Estimates from a network trained on simulations for known or invented materials (not first-principles results).

formula	space group	system	method	remark	result
KSnI3	R-3	interstitial B	an ML model of the study of a defect (r2SCAN+rVV10, against HSE06's band edges)	further charges may be stable	E_form (mid-gap Fermi level, growth conditions favoring the defect) 3.34 eV
Ba6ZnSn2	P42/mnm	-	ML-r²SCAN	-	estimated Eg 0.00 eV
DyAgPb	P63mc	-	ML-r²SCAN	4f levels left out	estimated Eg 0.00 eV
non-crystalline (MgO)0.436(TiO2)0.324(La2O3)0.117(SiO2)0.123	-	-	ML-r2SCAN with HSE06's shift	a learned potential made the glass; this method failed a lab check	estimated optical band gap (Tauc) 4.60 eV
strontium vanadate fluorapatite (Sr5V3O12F)	-	point defect Li(Sr), growth conditions most conducive to defect formation	ML-r2SCAN with HSE06 band edges	further charges may be stable	formation energy (EF = Eg/2) 0.93 eV
Sr2AsI	R-3m	-	ML-r2SCAN+rVV10	-	E_form -1.71 eV/atom
ScZr2Mn9	C2	-	ML-r²SCAN	-	estimated Eg 0.00 eV
bismuth	R-3m	dilute Sb solute	ML-r2SCAN+rVV10	-	enthalpy of solution from the pure element 0.09 eV